A fitted model's guesses for materials that may not exist:

ML-r2SCAN+rVV10 with HSE06 band edges run on Ti3C2Cl2 contact to ML WSSe (S side down) (remark: this method failed a lab check) finished: Schottky barrier Φn = 0.62 eV
ML-r2SCAN+rVV10 with HSE06 band edges run on monolayer WSi2N4 on NbSe2 (remark: this method failed a lab check) finished: Schottky barrier Φn = 2.36 eV
ML-r2SCAN+rVV10 with HSE06 band edges run on Nb2CS2 contact to ML WSi2N4 (remark: this method failed a lab check) finished: Schottky barrier Φn = 2.37 eV
ML-r2SCAN+rVV10 with HSE06 band edges run on Cu(110) contact to ML phosphorene (remark: this method failed a lab check) finished: Schottky barrier Φn = 0.44 eV
ML-r2SCAN+rVV10 with HSE06 band edges run on monolayer PtS2 on Ti2CCl2 (remark: this method failed a lab check) finished: Schottky barrier Φn = 0.49 eV
ML-r2SCAN+rVV10 with HSE06 band edges run on Td-MoTe2 contact to ML Bi2Te3 (remark: this method failed a lab check) finished: Schottky barrier Φn = -0.20 eV
ML-r2SCAN+rVV10 with HSE06 band edges run on monolayer α-In2Se3 (octahedral In down) on TaN(100) (remark: this method failed a lab check) finished: Schottky barrier Φn = -0.29 eV
ML-r2SCAN+rVV10 with HSE06 band edges run on Ca2N contact to ML MoSSe (Se side down) (remark: this method failed a lab check) finished: Schottky barrier Φn = 0.44 eV
ML-r2SCAN+rVV10 with HSE06 band edges run on PdBi2 contact to ML ZrS3 (remark: this method failed a lab check) finished: Schottky barrier Φn = 0.06 eV
ML-r2SCAN+rVV10 with HSE06 band edges run on Tl(0001) contact to ML GaS (remark: this method failed a lab check) finished: Schottky barrier Φn = 0.32 eV
ML-r2SCAN+rVV10 with HSE06 band edges run on RhTe2 contact to ML GaTe (remark: this method failed a lab check) finished: Schottky barrier Φn = 1.07 eV
ML-r2SCAN+rVV10 with HSE06 band edges run on monolayer ZrNCl on VN(100) (remark: this method failed a lab check) finished: Schottky barrier Φn = 0.09 eV
ML-r2SCAN+rVV10 with HSE06 band edges run on monolayer HfSe2 on TiSe2 (remark: this method failed a lab check) finished: Schottky barrier Φn = 0.66 eV
ML-r2SCAN+rVV10 with HSE06 band edges run on monolayer WSSe (Se side down) on Ca2N (remark: this method failed a lab check) finished: Schottky barrier Φn = 0.48 eV
ML-r2SCAN+rVV10 with HSE06 band edges run on monolayer TiS3 on Ga(010) (remark: this method failed a lab check) finished: Schottky barrier Φn = 0.18 eV
ML-r2SCAN+rVV10 with HSE06 band edges run on ZrTe2 contact to ML HfS2 (remark: this method failed a lab check) finished: Schottky barrier Φn = 0.29 eV